ML estimates:

| Compound | Space group | Case | Theory | Remark | Result |
|---|---|---|---|---|---|
| triclinic AgAu2F8 | #2 | - | ML-r²SCAN+rVV10 | - | effective mass (holes) 8.0 m₀ |
| trigonal KMo(SO4)2 | #147 | - | ML-r²SCAN+U | - | effective mass (holes) 13.0 m₀ |
| thortveitite-type Lu2Si2O7(110)/trigonal La2O2Se(01-11) junction | - | - | ML-r²SCAN+rVV10 with HSE06 band edges | - | valence band step from the substrate to the film -2.43 eV |
| amorphous Sn85Mg11Ga4 oxide | - | - | ML-r²SCAN+rVV10 | a learned potential made the glass | Young's modulus E 130 GPa |
| tetragonal ordered BaZr0.5Ti0.5N2 | #99 | - | ML-DFT (r2SCAN) | - | total (electronic + ionic) dielectric constant 29.8 |
| tetragonal DyNaSe2 | #109 | - | ML-DFT (r2SCAN) | - | effective mass (holes) 0.72 m₀ |
| AgNbO3/PbSnO3 on Sr0.5Pb0.5Hf0.75Sn0.25O3(001) | - | - | an ML model of a dielectric-dependent hybrid + spin-orbit coupling | this method failed a lab check | conduction band step from the first layer to the second layer 0.59 eV |
| junction between NaSbO3 and AgNb0.5Ta0.5O3, pseudomorphic on CaZrO3(001) | - | - | an ML model of a dielectric-dependent hybrid + spin-orbit coupling | this method failed a lab check | conduction band step from the first layer to the second layer 0.96 eV |
| Hf5Ga3/ZnO(0001) Schottky junction | - | - | ML-DFT (r2SCAN) | - | areal energy density of the interface -4.17 J/m^2 |
| orthorhombic ZnSiO3 | #62 | - | ML-r²SCAN+U | without LO-TO splitting | ω_max(Γ) 848 cm⁻¹ |
| orthorhombic Cu2SnHgPd2S5 | #31 | diffusion of interstitial Cu, path: the easiest | ML-r²SCAN+rVV10 on a learned potential's paths | - | migration energy 0.20 eV |
| glassy Ni–Zr–P (80 at.% Ni, 11 at.% Zr and 9 at.% P) | - | - | ML-DFT (r2SCAN) | a learned potential made the glass | energy of formation -0.25 eV atom⁻¹ |